* VTe$_{2}$ [Pa-3]: ML-r2SCAN (remark: without LO-TO splitting) highest-frequency Γ mode without LO–TO splitting 209 cm⁻¹
* Cu3SiB2Ir [C2/m]: ML-r2SCAN (remark: without LO-TO splitting) highest-frequency Γ mode without LO–TO splitting 737 cm⁻¹
* Sm$_{3}$SbO$_{7}$ [Cmcm]: ML-r2SCANh (remark: without LO-TO splitting) highest-frequency Γ mode without LO–TO splitting 787 cm⁻¹
* CsYbTmTeO2 [P-3m1]: ML-r2SCAN+rVV10 (remark: without LO-TO splitting) highest-frequency Γ mode without LO–TO splitting 475 cm⁻¹